Task: estimate the ML-r²SCAN+rVV10 result for SnHfO₄ (tin hafnium oxide) (space group I-4).
Answer: bulk modulus 18 GPa

Task: estimate the ML-r²SCAN result for the Hf-Pd-Bi compound HfPd₆Bi (space group P4/mmm).
Answer: bulk modulus 163 GPa